- BiRh3O6 [#12], (1 1 0) surface plane: ML-r2SCAN specific surface energy 1.2 J m-2
- NaBaTaNbO5N [#99], point defect V_Ba: ML-r²SCAN+rVV10 with HSE06 band edges (remark: further charges may be stable) (0/−1) level relative to the valence band maximum 0.3 eV
- KSrNb2O6F [I-4m2]: ML-r2SCAN average electron effective mass 0.5 m₀
- Na6SrF8 [#225], (1 1 0) surface plane: ML-r2SCAN specific surface energy 0.5 J m-2
- AlFeCrO4 [#12]: ML-r²SCAN+U average electron effective mass 4 m₀
- Fe5Mn [#65]: ML-PBEsol electrical resistivity at 300 K 18 μΩ-cm
- Pd(001) on BeAl2O4(100) (olivine structure): ML-r²SCAN+rVV10 with HSE06 band edges n-type Schottky barrier 5.7 eV
- Fe2CoAl [#71]: ML-r2SCAN ħω_p 5.9 eV